ML-r²SCAN gives tetragonal ScPN<sub>2</sub> in I-42d (at 300 kelvin) a lattice thermal conductivity κ<sub>pure</sub> of isotopically pure material of 14 W/m·K.

ML-r²SCAN predicts that monoclinic Lu<sub>3</sub>Sc<sub>3</sub>Zn<sub>9</sub>Ga<sub>4</sub>Ni in C2/m has an intraband plasma frequency of 3.3 eV.

ML-r²SCAN predicts that a neutral N vacancy in Zr3Sb2N2 in R-3m (N-rich) has a formation energy of 3.6 eV.

ML-r2SCAN, quasi-harmonic to first order predicts that AlN5 in P2/m has an average linear CTE at 300 K (r2SCAN) of 27 ×10⁻⁶ K⁻¹.

ML-r²SCAN predicts that cubic CaH<sub>14</sub>C<sub>10</sub>O<sub>13</sub> in P2<sub>1</sub>3 has an ε<sub>∞</sub> (r2SCAN) of 2.4.

ML-r²SCAN predicts that Cu2As on GaAs(001) has a specific interfacial energy of 0.6 J/m².

ML-r2SCAN+rVV10 predicts that triclinic C<sub>7</sub>H<sub>8</sub>N<sub>2</sub>Se<sub>2</sub> in P-1 has a hole eff. mass of 4 m₀.

ML-r²SCAN predicts that a (0 0 1)-oriented tetragonal Ta<sub>3</sub>W<sub>2</sub>Au<sub>4</sub> surface in I4/mmm has a work function of 4.5 eV.

ML-r2SCAN and r2SCAN+rVV10 predicts that Cs2ZnBr4 in Pnma has a clamped-ion dielectric permittivity ε(∞) of 2.9.

ML-r2SCAN+rVV10 with HSE06 band edges gives AgScO<sub>2</sub>(11-20) on top of CaF<sub>2</sub>(111) a valence band offset E<sub>v</sub>(AgScO<sub>2</sub>) − E<sub>v</sub>(CaF<sub>2</sub>) of 4.2 eV.

ML-r²SCAN predicts that amorphous Cr<sub>48</sub>Zr<sub>37</sub>Ta<sub>15</sub> (remark: a learned potential made the glass) has a mass per unit volume of 8.0 g/cm^3.

ML-r²SCAN predicts that a (1 3 1)-oriented orthorhombic Y<sub>2</sub>HoTe<sub>6</sub>P<sub>3</sub>Pd<sub>4</sub> surface in Cmcm has a work function of 4.6 eV.

ML-r2SCAN+rVV10 with HSE06 band edges gives CuPd(110) on Sr-ended SrHfO3(010) (orthorhombic perovskite structure) a Schottky barrier height for electrons of 3.0 eV.

ML-r2SCAN+rVV10 predicts that BL MnBi<sub>2</sub>Te<sub>4</sub> (remark: this method failed a lab check) has a work of adhesion of 0.30 J/m².

ML-r2SCAN+U+rVV10 predicts that V8Ni5Te8O35 in P3 (remark: without LO-TO splitting) has a highest-frequency Γ mode without LO–TO splitting of 870 cm-1.

ML-r2SCAN+rVV10 predicts that AlGa7As8 in R-3 has an α<sub>V</sub>/3 at 300 K of 6 ×10⁻⁶ K⁻¹.